Surrogate-model predictions

Crystal  Functional  Remark  Result
cubic SrPd2(111) grown on cubic AcH2(111)  estimated r2SCAN+rVV10  -  work of separation per unit area 1.46 J/m²
hexagonal Pt2B(10-10) grown on MAX-phase V2GaC(0001)  estimated r2SCAN+rVV10  -  work of separation per unit area 5.24 J/m²
Fm-3m PrH2(111) on P42/mnm Ti2N(110)  estimated r2SCAN+rVV10  -  work of separation per unit area 2.11 J/m²
P4/nmm TaMoN(001) on P2/c MgWO4(010)  estimated r2SCAN+rVV10  this method failed a lab check: work of separation  work of separation per unit area 0.99 J/m²
α-Ti3AlC2(0001) grown on monoclinic NbAs2(10-1)  estimated r2SCAN+rVV10  -  work of separation per unit area 3.36 J/m²
rhombohedral Ti5Al2C3(0001) grown on cubic TmMg(100)  estimated r2SCAN+rVV10  -  work of separation per unit area 2.96 J/m²
I4/mcm V5Si3(101) on P63mc PbI2(0001)  estimated r2SCAN+rVV10  this method failed a lab check: work of separation  work of separation per unit area 0.95 J/m²
Na(110)/SrVO3(110) stack  estimated r2SCAN+rVV10  this method has passed no lab check, and failed one on pairs that react  interface separation energy 0.93 J/m²